Surrogate-model predictions

Formula; Theory; Remark; Result
film of tetragonal TaMoN (001) on orthorhombic AlGaN2 (110) [wurtzite (10-10)]; ML-predicted r²SCAN+rVV10; this method failed a lab check: work of separation; work of interfacial separation 1.9 J/m²
film of hexagonal AlN (10-10) on tetragonal K2PtCl4 (111); ML-predicted r²SCAN+rVV10; -; work of interfacial separation 0.6 J/m²
film of hexagonal La10Si8O3 (10-10) on hexagonal Ta2GaC (0001); ML-predicted r²SCAN+rVV10; -; work of interfacial separation 3.13 J/m²
RuAl(110) on VB(111) (CrB structure); ML-predicted r²SCAN+rVV10; this method has passed no lab check, and failed one on pairs that react; work of separation (WoS) 4.68 J/m²
Fm-3m HoS(100) on Fm-3m YB12(111); ML-predicted r²SCAN+rVV10; -; work of interfacial separation 2.3 J/m²
film of orthorhombic Ba2ZnAs2 (010) on tetragonal BAsO4 (100); ML-predicted r²SCAN+rVV10; -; work of interfacial separation 0.71 J/m²
R-3m Bi2Te2S(0001) on Pna21 ZnSiN2(010); ML-predicted r²SCAN+rVV10; -; work of interfacial separation 0.44 J/m²
film of α-V3S (110) on tetragonal BaNb4O6 (001); ML-predicted r²SCAN+rVV10; -; work of interfacial separation 1.93 J/m²